Estimates, from a fitted model

ML-estimated band gap [eV]:
CuSnGa2S6 = 1.79
Sn0.2Ge0.8S = 1.45
Ga2MoS6Sc = 1.86
Cs3Bi1.68Sb0.32Br9 = 2.52
AgCu0.4Tl0.6HgGeTe4 = 0.49
InAs0.92P0.08 = 0.45
Zn0.3InAg0.7Se2 = 1.32
Rb3OCl = 2.81